Estimates, from a fitted model

Columns: ML-estimated total thermal conductivity [W/(m K)]; ML-estimated mean atomic volume [Å³ per atom]; ML-estimated incompressibility [GPa]; ML-estimated enthalpy of formation [eV/at.]; ML-estimated Debye temperature [K]
GdNiSi0.06Bi0.94 | 2.42, 22.3, 90, -0.75, 256
Al5NaSe8 | 1.60, 25.0, 31, -1.1, 233
Na2CdW2O8 | 1.49, 13.82, 61, -2.1, 292
Cu3NbS3.31Se0.69 | 2.87, 20.5, 45, -0.69, 285
NiInNa2F7 | 1.91, 13.07, 57, -2.7, 360
CeSn2Ag2 | 14.1, 23.7, 68, -0.42, 199
Zr0.84Ti0.16CoSb | 11.4, 18.34, 130, -0.76, 394
Sn3Pr2Se3S6 | 0.91, 24.5, 45, -1.1, 230
AlS | 11.6, 20.9, 32, -1.2, 323
Sb3GaSe6 [Cmc21] | 0.56, 27.0, 33, -0.37, 178
ordered Sn0.5Ge0.5S2 | 2.55, 25.4, 19, -0.46, 217
BaGeN2 | 5.9, 16.29, 100, -0.75, 344
EuPAu3 | 11.0, 20.3, 80, -0.60, 154
Ca0.3Na0.7Fe2As2 | 2.58, 17.46, 59, -0.40, 259
LiRuMo2O8 | 2.39, 12.85, 68, -1.9, 376
Cd0.71Mg0.29Se | 3.00, 27.3, 51, -0.9, 195
In5Lu3O12 | 7.3, 13.23, 170, -2.7, 408
Na2TiO3 | 2.85, 13.04, 65, -2.7, 469
Na0.8Cs0.2Cl | 1.96, 26.1, 22, -2.2, 252
Zn0.52Hg0.48S | 1.42, 22.2, 66, -0.60, 226
Ge0.7Mg0.3 | 8.3, 21.6, 54, -0.09, 297
CuScP | 7.3, 14.98, 110, -1.0, 445
rhombohedral Na0.5K0.5LaTi2O6 [R-3c] | 2.17, 12.00, 160, -3.3, 549
SeBr3.4Cl0.6 [P31c] | 0.56, 33.3, 9, -0.28, 117
tetragonal BiNaSeO [P4/nmm] | 0.95, 20.5, 51, -1.1, 215
B3Ga5O12 | 8.0, 9.31, 170, -2.4, 636
RbPd2Br5 | 0.92, 29.9, 13, -0.9, 126
Zn2O | 8.3, 14.00, 79, -1.0, 291
SbV4S8 | 1.58, 18.16, 63, -0.9, 338
Mn2OsAl | 13.6, 13.24, 180, -0.26, 388
cubic Ni3Hf3Si4 [I-43d] | 10.0, 14.44, 180, -0.9, 414
PbSe3 | 0.88, 26.9, 28, -0.28, 153